Estimates, from a fitted model

Columns: ML-estimated band gap [electron-volts]; ML-estimated formation enthalpy [eV/atom]; ML-estimated bulk modulus K [GPa]; ML-estimated linear thermal expansion coefficient [10⁻⁶/K]
CaCuSeO | 1.2 -1.61 59 15.9
Rb₁.₅₄Cu₂.₁Ti₅.₉O₁₆ (rubidium copper titanium oxide) | 2.0 -2.73 127 8.8
Zn₁.₀₀₇Te₀.₉₄₅Sb₀.₀₄₈₅As₀.₀₀₀₅ | 2.1 -0.58 49.1 8.2
CaGaLiTe₃ (calcium gallium lithium telluride) | 1.5 -1.06 29.0 18.4
IrI₃ (iridium iodide) | 1.5 -0.22 22.8 22.0
H2Ce(SbO4)2 | 3.4 -1.97 84 9.3
Gd₁.₉₇Eu₀.₀₃O₂Se | 3.6 -3.49 107 10.7
Ca₂SnTeBi₂S₅ | 0.9 -1.01 42.1 15.8
Ti₃Tl₂OF₁₂ | 4.1 -3.18 37.9 16.1
CsYTe2.94Os0.06O8 | 2.6 -1.85 39.5 15.4
Na8Ce2Br18O53 | 3.4 -0.54 22.1 36.0
KMg₄P₃ (potassium magnesium phosphide) | 1.9 -0.81 38.9 18.1
NaYbAs2O7 | 3.7 -2.23 74 8.6
RbSb(SO4)2 | 4.6 -1.67 22.8 24.0
Fe₄Bi₃O₁₀ (iron bismuth oxide) | 2.0 -1.49 91 8.6
CsSn₀.₄₈Ge₀.₅₂Br₃ | 2.0 -1.31 16.8 27.9
EuTmAgSe₃ (europium thulium silver selenide) | 1.8 -1.69 52 12.3
Te₄AgInHg₂ (No. 121) | 0.17 -0.23 38.3 5.7
Hf3HoSe9B | 1.1 -1.34 45.8 10.1
BeLi2HfTe4 | 1.7 -0.87 27.8 16.1
Cs₀.₈Rb₀.₂CdBr₃ (cesium rubidium cadmium bromide) | 4.0 -1.52 15.9 31.0
La₀.₉₆Ce₀.₀₄P₃O₉ | 7.9 -2.86 67 9.0
Rb₂.₉Na₀.₁CrO₆H₆ | 3.1 -1.52 31.2 23.5
Ge₀.₀₃TePb₀.₉₇ | 0.30 -0.35 40.9 20.5